Nb-Fe compound Nb8Fe (I4/mmm, no. 139), (111) surface; ML-RPBE; O adsorption energy (RPBE): -2.21 eV
WFe3In2 (Cmmm), (010) surface; ML-RPBE; adsorption energy of CO calculated with the RPBE functional: -1.13 eV